Estimated by a model fitted to DFT

crystal & symmetry & system & theory & remark & result \\
\hline
monoclinic zirconia & P2$_{1}$/c & Li$_\text{Zr}$-N$_\text{i}$ & ML-HSE06 & shallow levels aren't counted & transition level above valence band (-2/-4) 3.52 eV \\
zinc-blende indium phosphide & F-43m & Sr$_\text{In}$-Zn$_\text{In}$ & ML-estimated HSE06 & shallow levels aren't counted & transition level above valence band (0/-2) 0.43 eV \\
antiferrodistortive strontium titanate & - & Mn$_\text{Sr}$-V$_\text{Sr}$ & ML-HSE06 & shallow levels aren't counted & transition level above valence band (-1/-2) 1.3 eV \\
corundum (alumina) & - & Sc$_\text{Al}$-C$_\text{i}$ & surrogate HSE06 & shallow levels aren't counted & transition level above valence band (+1/0) 3.78 eV \\
rutile tin dioxide & - & C$_\text{Sn}$-Lu$_\text{Sn}$ & ML-predicted HSE06 & shallow levels aren't counted & transition level above valence band (0/-1) 1.32 eV \\
o-hafnium oxide & Pca2$_{1}$ & Hf$_\text{O}$-Y$_\text{Hf}$ & ML-predicted HSE06 & shallow levels aren't counted & transition level above valence band (-1/-2) 4.98 eV \\
c-silicon & - & defect pair of an Ag substitutional and an interstitial vanadium atom & estimated HSE06 & shallow levels aren't counted & transition level above valence band (0/-1) 0.92 eV \\
InGaZnO4 & P2/m & Ga on Zn's site next to a vacancy of Ga, an ordered alloy & ML-predicted HSE06 & shallow levels aren't counted & transition level above valence band (+2/+1) 0.13 eV \\
c-boron arsenide & - & Zr$_\text{B}$-H$_\text{i}$ & ML-predicted HSE06 & shallow levels aren't counted & transition level above valence band (+1/0) 0.31 eV \\
hafnon (hafnium silicate) & - & defect pair of B substituting for Si and an interstitial vanadium atom & surrogate HSE06 & shallow levels aren't counted & transition level above valence band (-1/-2) 6.54 eV \\
rhombohedral perovskite lanthanum aluminate & - & W$_\text{La}$-N$_\text{i}$ & ML-predicted HSE06 & shallow levels aren't counted & transition level above valence band (-2/-3) 5.26 eV \\
rutile titanium dioxide & - & Hf$_\text{Ti}$-Nb$_\text{Ti}$ & ML-predicted HSE06 & shallow levels aren't counted & transition level above valence band (+1/0) 3.15 eV \\
ordered Hf$_{0.5}$Zr$_{0.5}$O$_{2}$ & Pc & V$_\text{Zr}$-Be$_\text{i}$, ordered arrangement of the alloy atoms & estimated HSE06 & shallow levels aren't counted & transition level above valence band (+1/0) 1.23 eV \\
cubic gallium arsenide & - & Li$_\text{Ga}$-Co$_\text{i}$ & ML-predicted HSE06 & shallow levels aren't counted & transition level above valence band (0/-1) 0.07 eV \\
α-calcium fluoride & - & Li$_\text{Ca}$-Cu$_\text{i}$ & ML-HSE06 & shallow levels aren't counted & transition level above valence band (+1/0) 3.9 eV \\
C & Fd-3m & Si on C's site next to interstitial Be & ML-HSE06 & shallow levels aren't counted & transition level above valence band (+1/0) 3.26 eV \\
α-quartz silica & - & Y$_\text{Si}$-Li$_\text{i}$ & estimated HSE06 & shallow levels aren't counted & transition level above valence band (0/-2) 7.44 eV \\
cubic aluminum arsenide & - & F$_\text{As}$-Te$_\text{As}$ & ML-HSE06 & shallow levels aren't counted & transition level above valence band (+1/-1) 1.58 eV \\
wurtzite gallium nitride & - & Y$_\text{Ga}$-V$_\text{N}$ & ML-HSE06 & shallow levels aren't counted & transition level above valence band (0/-1) 3.1 eV \\
ceria (CeO2) & Fm-3m & Al on Ce's site next to Fe on Ce's site & ML-estimated HSE06 & shallow levels aren't counted & transition level above valence band (0/-1) 1.2 eV \\
BN (boron nitride) & F-43m & La$_\text{B}$-N$_\text{i}$ & estimated HSE06 & shallow levels aren't counted & transition level above valence band (+2/+1) 0.77 eV \\
zinc-blende SiGe & F-43m & Ag on Si's site next to Be on Ge's site, an ordered alloy & estimated HSE06 & shallow levels aren't counted & transition level above valence band (-1/-2) 0.66 eV \\
2H-WS2 & P63/mmc & C on W's site next to Ti on W's site & ML-predicted HSE06 & shallow levels aren't counted & transition level above valence band (0/-1) 0.04 eV \\
β-silicon nitride & - & O$_\text{N}$-Ta$_\text{Si}$ & surrogate HSE06 & shallow levels aren't counted & transition level above valence band (0/-2) 4.14 eV \\